ML estimates for possibly hypothetical materials:

Formula & Symmetry & Case & Theory & Remark & Result \\
\hline
Pnma BaI2(100) covered by Pm-3m ThTe(110) & - & - & ML-r2SCAN+rVV10 & this method failed a lab check & work of separation 0.5 J/m² \\
TbCa3Au2As4 & P63/mmc & (10-10) surface & ML-r2SCAN meta-GGA & - & work function 4.0 eV \\
Cmc21 Ag2GeS3(100) on R-3m Bi2Te2Se(0001) & - & - & ML-r2SCAN+rVV10 with HSE06 band edges & - & valence offset (film less substrate) -0.5 eV \\
P6_3/mcm Hf5Al3N(10-10) on a P-3m1 MgBr2(0001) substrate & - & - & ML-r2SCAN+rVV10 with HSE06 band edges & this method failed a lab check & electron barrier 1.4 eV \\
Zn2Pt & P1 & - & ML-HSE06 hybrid DFT & - & estimated band gap 0.0 eV \\
BaB2Se4 & Cccm & Cl on Se's site & ML-HSE06 hybrid DFT & further charges may be stable & transition level above valence band (0/-1) 2.6 eV \\
NaInBr4O12 (2L) & - & - & ML-r2SCAN+rVV10 & this method failed a lab check & work of separation 0.53 J/m² \\
(0001) hexagonal Re5Si3 surface & No. 193 & - & ML-r2SCAN meta-GGA & - & adsorption energy of H by r2SCAN -0.8 eV \\